Machine-learning estimates, not calculations

Calculations on a cubic YPt₃(100)/trigonal SrZn₂P₂(101̄1) junction with ML-r²SCAN+rVV10 (remark: this method failed a lab check: work of separation) yield a work of separation of 1.99 J m⁻². Calculations on a hexagonal PtSn(101̄1)/monoclinic Ga₂O₃(100) junction with ML-r²SCAN+rVV10 (remark: this method failed a lab check: work of separation) yield a work of separation of 0.83 J m⁻². With ML-r²SCAN+rVV10, we obtain for an orthorhombic Pd₃S(111)/trigonal CaMg₂As₂(101̄1) junction (remark: this method failed a lab check: work of separation) a work of separation of 1.93 J m⁻². Calculations on a cubic ScAl₃(111)/antifluorite K₂S(111) junction with ML-r²SCAN+rVV10 (remark: this method failed a lab check: work of separation) yield a work of separation of 0.37 J m⁻². Calculations on a cubic Nb₃Ge(110)/bcc Nb(100) junction with ML-r²SCAN+rVV10 yield a work of separation of 4.54 J m⁻². With ML-r²SCAN+rVV10, we obtain for a tetragonal Hf₃Si₂(100)/orthorhombic IrSi(011) junction a work of separation of 3.6 J m⁻². With ML-r²SCAN+rVV10, we obtain for a tetragonal Ta₂Ni(101)/orthorhombic MgB₇(010) junction (remark: this method failed a lab check: work of separation) a work of separation of 4.45 J m⁻². Calculations on a cubic ZrO₂(110)/orthorhombic P₂O₅(100) junction with ML-r²SCAN+rVV10 yield a work of separation of 0.54 J m⁻². With ML-r²SCAN+rVV10, we obtain for Fm-3m LuS(100) on R-3m LaCuO2(01-12) (remark: this method failed a lab check: work of separation) a work of separation of 1.29 J m⁻². With ML-r²SCAN+rVV10, we obtain for a hexagonal HfB₂(101̄1)/δ-NbN(100) junction a work of separation of 2.68 J m⁻². Calculations on a cubic TaC(100)/cubic GeTe(100) junction with ML-r²SCAN+rVV10 (remark: this method failed a lab check: work of separation) yield a work of separation of 0.85 J m⁻². Calculations on Pt3Sn(111) on KBr(110) (rock salt structure) with ML-r²SCAN+rVV10 (remark: this method failed a lab check: a work of adhesion's change between two substrates) yield a work of separation of 0.55 J m⁻².